Estimates, from a fitted model

Each compound, then its ML-estimated energy gap [electron-volts]
CaMnBr2Cl2: 4.7
CdSe$_{0.6}$Te$_{0.4}$: 1.4
Nd0.05In0.95GaSeS2 (Cmc21): 2.5
Ca$_{12}$Si$_{17}$B$_8$O$_{58}$: 7.7
HoBrO: 5.6
Ge$_4$P$_3$: 1.0
Bi$_{0.1}$Sr$_{0.9}$Mg$_2$As$_2$: 1.5
Cu$_2$S$_{0.8}$O$_{0.2}$: 2.0
Tl0.7In0.3Cl3: 3.2
Ba$_{0.6}$Sr$_{1.4}$ZnWO$_6$: 3.6
Ag$_{0.0396}$Cu$_{0.0004}$Te$_{0.06}$Pb$_{0.98}$Se$_{0.98}$: 0.27
orthorhombic Ba$_2$Ge$_{0.8}$Si$_{0.2}$ (No. 62): 0.56
SnK$_2$As$_2$: 1.2
RbCaBr$_3$ (rubidium calcium bromide): 6.5
GaSb$_{0.2}$As$_{0.8}$: 1.0
GaB3N4: 5.5
MnCsO$_3$Sb: 2.7
TaLa$_2$HO$_6$: 4.5
monoclinic Sb$_{1.92}$Nb$_{0.08}$O$_5$ (No. 15): 3.5
CeErS2.9Se0.1: 1.4
La3AlCu0.041Ag0.779S7: 2.6
In$_{0.8}$Al$_{0.2}$Ag$_{1.75}$Sb$_{5.75}$Se$_{11}$: 1.0
Hg$_9$Cu$_9$S$_{16}$: 1.0
Si2F0.6H2.4: 3.6
Mo$_2$NbNaO$_7$: 1.4
Bi$_2$O$_{2.52}$S$_{0.48}$: 2.2
ScSr$_3$S$_5$: 2.5
CsZnAsS3: 2.7
RbSbY$_2$O$_6$: 4.5
Fe$_{1.49}$Ga$_{0.51}$O$_3$: 2.2
Mn$_{0.7}$Zn$_{0.3}$GeO$_3$: 3.6
CaSnSe$_3$: 1.4